Surrogate-model predictions for known or invented materials (not first-principles results).

compound	space group	case	method	remark	result
hexagonal ZnO	P63mc	point defect N_O	ML-r2SCAN with HSE06 band edges	further charges may be stable	(-/0) level relative to the valence band maximum 1.55 eV
AlP/AlSb0.875As0.125 heterojunction, (001) orientation, at the in-plane lattice constant of GaAs0.9375Sb0.0625	-	-	ML-HSE06 with spin–orbit coupling	this method failed a lab check	valence band offset E_v(AlP) − E_v(AlAs0.125Sb0.875) -1.44 eV
Zr2BaIn	P4/mmm	(001) surface	ML-RPBE	-	E_ads(C) from RPBE 2.48 eV
tetragonal Al2Co4ReV	P4/mmm	-	ML-DFT (r2SCAN)	-	bulk modulus B 223 GPa
PbF4 (001) on top of hexagonal MoTe2 (0001)	-	-	ML-r2SCAN+rVV10 with HSE06 band edges	-	valence band offset E_v(PbF4) − E_v(MoTe2) -3.46 eV
tetragonal AuBa2P	I41/amd	-	ML-DFT (r2SCAN)	without LO-TO splitting	highest Γ-point phonon frequency 193 1/cm
CaSi2 on GaSb (001)	-	-	ML-DFT (r2SCAN)	-	specific interfacial energy -0.25 J/m2
monoclinic InMnSm2O6	P21/c	-	ML-r2SCAN+U	4f levels left out	estimated VBM–CBM gap 1.31 eV
Sr13Bi6O4	P4mm	-	ML-DFT (r2SCAN)	-	effective mass of electrons 0.28 mₑ
monoclinic Pd3NiTe8	C2/m	-	ML-DFT (r2SCAN)	-	estimated VBM–CBM gap 0.00 eV
monoclinic HfCe2Sr3As6	C2/m	-	ML-r2SCAN+rVV10	-	hole effective mass m_p* 0.90 mₑ
hexagonal Au2NiMg5	P63/mmc	-	ML-DFT (r2SCAN)	-	unscreened plasma frequency 5.11 eV
Cu(001) on Al-ended Ti2AlN(0001) (211 MAX structure)	-	-	ML-r2SCAN+rVV10	this method failed a lab check	interfacial work of separation 3.48 J/m2
orthorhombic Ni4Mn2RbKO12	Pnma	-	ML-DFT (r2SCAN)	-	estimated VBM–CBM gap 0.34 eV
triclinic AgTb2NaP4Se12	P-1	-	ML-r2SCAN+rVV10	-	effective mass of electrons 1.50 mₑ
orthorhombic RhZr2Si	Pmc21	-	ML-revTPSS	-	estimated VBM–CBM gap 0.00 eV
amorphous Si96Sr4 oxide	-	-	ML-DFT (r2SCAN)	a learned potential made the glass	energy of formation -2.94 eV per atom
rhombohedral Pt2TaTi2NaO2(01-18) surface	R-3m	-	ML-DFT (r2SCAN)	-	vacuum work function 3.52 eV
Ba on AlN(0001)	-	-	ML-r2SCAN with HSE06 band edges	this method failed a lab check	n-type Schottky barrier 1.82 eV
wurtz-stannite GaCd2AgS4	-	-	ML-r2SCAN+rVV10, averaged at 300 K	-	average hole effective mass 1.24 mₑ
orthorhombic Ni5Ta	Cmmm	-	ML-DFT (r2SCAN)	-	unscreened plasma frequency 3.34 eV
monoclinic NbLuO4	C2/c	point defect H_i	ML-DD-RSH-CAM	further charges may be stable	(-/0) level relative to the valence band maximum 5.10 eV
SrMoO4 (101) on top of trigonal SiO2 (10-10)	-	-	ML-r2SCAN+rVV10 with HSE06 band edges	-	valence band offset E_v(SrMoO4) − E_v(SiO2) 0.23 eV
YCuSb2S6	P-31c	-	ML-r2SCAN+rVV10	without LO-TO splitting	highest Γ-point phonon frequency 325 1/cm
hexagonal Hf	P63/mmc	S at infinite dilution	ML-DFT (r2SCAN)	-	solution energy relative to the elemental solute -0.46 eV
Sr (001) coating on lithium niobate-type LiTaO3 (11−20)	-	-	ML-r2SCAN+rVV10	this method failed a lab check	interfacial work of separation 1.33 J/m2
tetragonal Ir2SnB2(321) surface	I4/mmm	-	ML-DFT (r2SCAN)	-	vacuum work function 4.72 eV
CrB (021) on top of As2Te3 (100)	-	-	ML-r2SCAN+rVV10 with HSE06 band edges	this method failed a lab check	n-type Schottky barrier 0.23 eV
RuGa on AlGaN2(10-10)	-	-	ML-r2SCAN with HSE06 band edges	this method failed a lab check	n-type Schottky barrier 2.04 eV
tetragonal ordered Mg0.25Zn0.75S(113) surface	P-4m2	from the bulk band edges	ML-hybrid DFT (HSE06)	-	valence band maximum below the vacuum level 6.83 eV
amorphous Hf0.51Ta0.26Pb0.23O1.9	-	-	ML-DFT (r2SCAN)	a learned potential made the glass	zero-frequency dielectric constant 20.1
HfGeO4 (001) on SrSb2O6 (11-20)	-	-	ML-r2SCAN+rVV10	this method failed a lab check	interfacial work of separation 1.48 J/m2